Estimated by a model fitted to DFT

Formula & Method & Remark & W$_{sep}$ [J m⁻²] \\
\hline
Fm$\bar{3}$m Ni(100) grown on P$\bar{3}$m1 PtSe$_{2}$(0001) & estimated r²SCAN+rVV10 & - & 2.06 \\
R$\bar{3}$m PdCoO$_{2}$(0001) grown on C2/m BiSe$_{2}$(100) & estimated r²SCAN+rVV10 & this method failed a lab check: work of separation & 3.08 \\